BaB<sub>2</sub>Se<sub>4</sub> [Cc], substitutional Pr impurity at the Ba site by ML-HSE06 hybrid DFT (remark: further charges may be stable; 4f levels left out) => charge-state transition level (-1/0) referenced to the VBM 2.48 eV
titanium containing dissolved gallium at 600 kelvin by ML-r2SCAN meta-GGA => intergranular segregation free energy -0.25 eV
Sc<sub>4</sub>C<sub>3</sub>N [C2/m] by ML-r²SCAN+rVV10 => shear modulus 118 GPa
TiSe<sub>2</sub>–monolayer Sb<sub>2</sub>Te<sub>3</sub> interface by ML-r²SCAN+rVV10 => unrelaxed separation energy per unit area 0.27 J/m²